Properties predicted by machine learning for possibly hypothetical materials.

Compound, Space group, Case, Functional, Result
Nb11Al4, P2/m, "neutral Al vacancy, Al-rich", ML-r2SCAN, formation energy E_f 3.5 eV
Na3VO4, "C2/c, no. 15", "interchange of one Na atom and one V atom, charge: 0", ML-r2SCAN, antisite pair formation energy (nearby sites) 4.1 eV
LaAl3Si3, "R-3, no. 148", -, ML-HSEsol, predicted band gap 0.0 eV
CuAlGeS4, I-4, -, ML-HSE06, high-frequency dielectric constant 5.6